Values estimated by a neural network for real and hypothetical materials:

| compound | case | method | heat of solution from its element [eV] |
|---|---|---|---|
| bcc Mo | Os at infinite dilution | ML-r2SCAN | 0.44 |